Estimates, from a fitted model

Columns: ML-estimated linear expansion coefficient [10⁻⁶/K]; ML-estimated Young's modulus [GPa]; ML-estimated Debye characteristic temperature [K]; ML-estimated bulk modulus K [GPa]
Ge₂BO 9.1 91 340 53
AlC₂Cr₂Ti 11.1 276 670 160
Fe₁₃O₂ 10.6 185 400 154
cubic Ir₀.₈Rh₀.₂ (space group Fm-3m) 6.8 502 420 330
Co₀.₆Cu₀.₄PSbO₆ 7.5 120 440 88
Mg₂.₅Ge₁.₅ 15.8 98 440 54
Sr2V2CdO8 10.3 96 380 87
CNNdZr 7.9 264 500 170
K₁₃O₂ 55.0 4.33 120 5.4
SiHF 23.1 20.1 280 10.4
Al6Si (space group R-3m) 20.2 78 410 81
In₄BaSe₇ 11.1 42.7 190 32.8
Tm0.92Dy0.08 12.0 70 190 45.1
Gd2GaNbO7 (space group Fd-3m) 8.5 209 470 169
K4Ge5O12 14.3 84 400 63
FeCaSbO₅ 8.6 151 490 128
Ga₃Sc₂Nd₃O₁₂ 7.9 190 490 159
In₂AlTi₃ 11.4 161 380 103
EuAl₃B₄O₁₂ 6.0 242 700 174
HgS3C 20.8 24.3 160 20.1
K₀.₉₉Fe₀.₇₁Ni₀.₂₉O₂ 14.6 72 360 71
AuOW (space group Pca21) 8.5 176 260 212
BiC₂ 12.4 75 210 51
Ti0.24Nb0.76C0.82 6.8 404 670 249
Ir0.4Cr0.6O2 5.8 262 560 259
K3MoHS4 29.1 22.1 210 17.2
Ga₂SeO₆ 8.0 198 530 148
K4Fe3F10 19.1 67 390 61
Si₂Ta₅B₂ 7.1 395 440 250
Ga₆Mn₃Ti₂Y₄O₂₂ 6.8 161 490 161
monoclinic Sc₂ZrO₅ (space group P2₁/c) 8.2 233 620 171
tetragonal AuNa₃O₃ (space group P4₂/mnm) 27.7 58 300 47.0